Estimated by a model fitted to DFT

1. HfZrO4 in Pc, Zn on the Zr sublattice adjacent to one La atom in place of a host Hf atom, an ordered alloy: ML-estimated HSE06 (remark: shallow levels aren't counted) -1/-3 thermodynamic level (from VBM) 1.62 eV